Estimates, from a fitted model

A: NaInS₂O₆ has an ML-estimated average volume per atom of 14.2 Å³.